Output of a DFT surrogate for known or invented materials (not calculations).

With ML-r2SCAN, we obtain for YTa3Co9Sn (space group P3m1) an interband ε2 (1.5 eV) of 33.8. With ML-r2SCAN, we obtain for YRuIrSi2 (space group I-4m2) a sunlight absorbed by an opaque piece of 47.6 %.